{"compound": "BaUCuAs3", "space_group": "Cmcm, orthorhombic", "method": "ML-r2SCAN", "high-frequency dielectric constant": 16.3}
{"compound": "CuGaF5", "space_group": "Immm, orthorhombic", "method": "ML-HSE06", "high-frequency dielectric constant": 2.21}
{"compound": "CsTaO3", "space_group": "R3m, rhombohedral", "method": "ML-r2SCAN", "ε_∞ (r2SCAN)": 4.39}
{"compound": "AgNiF6", "space_group": "R-3, rhombohedral", "method": "ML-r2SCAN+U+rVV10 and HSE06", "high-frequency dielectric constant": 5.01}
{"compound": "H22PbC10I3NO7", "space_group": "P-1", "method": "ML-r2SCAN", "ε_∞ (r2SCAN)": 3.18}
{"compound": "NaAs2", "space_group": "Pna21, orthorhombic", "method": "ML-HSE06", "high-frequency dielectric constant": 7.83}
{"compound": "Ca4La2TiSe2O7", "space_group": "Pnma, orthorhombic", "method": "ML-r2SCAN", "high-frequency dielectric constant": 4.39}
{"compound": "TlCuF3", "space_group": "I4/mcm, tetragonal", "method": "ML-HSE06", "high-frequency dielectric constant": 3.23}
{"compound": "La4O4Se2Te", "space_group": "Amm2, orthorhombic", "method": "ML-r2SCAN", "ε_∞ (r2SCAN)": 7.50}
{"compound": "Mg4OSe2S", "space_group": "Ibam, orthorhombic", "method": "ML-r2SCAN and r2SCAN+rVV10", "high-frequency dielectric constant": 5.02}
{"compound": "BeThN2", "space_group": "R-3m, rhombohedral", "method": "ML-r2SCAN", "ε_∞ (r2SCAN)": 6.24}
{"compound": "CaV4Zn3O12F4", "space_group": "P21212, orthorhombic", "method": "ML-r2SCAN and r2SCAN+rVV10", "high-frequency dielectric constant": 4.19}